Machine-learning estimates for materials that may not exist (not simulated directly).

When Au3CuZn12Ca4 in I4mm, #107 is calculated with ML-DFT (r2SCAN), the reflectivity for light of wavelength 633 nm is 78.6 %.
We ran ML-DFT (r2SCAN) on MoW3Ta4 in Pmmm, #47 and found that its reflectivity for light of wavelength 633 nm is 53.7 %.
When Co2V5Zr in I4/mmm, #139 is calculated with ML-DFT (r2SCAN), the reflectivity for light of wavelength 633 nm is 62.9 %.
We ran ML-DFT (r2SCAN) on Cu2GeS3 (copper germanium sulphide) in P31m, #157 and found that its reflectivity for light of wavelength 633 nm is 27.0 %.